# A fitted model's guesses for possibly hypothetical materials

the YInO₃–LaScₓLu₁₋ₓO₃ (x = 0.5) heterointerface on a (001) SrTiO₃ substrate was studied in an ML model of a dielectric-dependent hybrid+SOC (remark: this method failed a lab check), where its VBM of the first layer relative to the second layer equals -0.15 eV.